# ML estimates for possibly hypothetical materials

At the ML-r2SCAN meta-GGA level, orthorhombic In3 Li2 Sb1 Si2(110) (Imm2, #44) shows a γ_surf of 0.62 J/m^2.
At the ML-r2SCAN meta-GGA level, rhombohedral Ag1 Ru2 Sc3 (R3m, #160) shows a plasma energy of 3.84 eV.
At the ML-r2SCAN with HSE06 band edges level, interstitial Ga in CaGa2O4 (P21/m) (remark: further charges may be stable) shows a (0/1+) donor level above the valence band of 4.86 eV.
According to ML-r2SCAN meta-GGA, a single manganese impurity atom in hexagonal hafnium (Hf) (P6₃/mmc, #194) has a solution energy referenced to the solute's elemental chemical potential of 0.42 eV.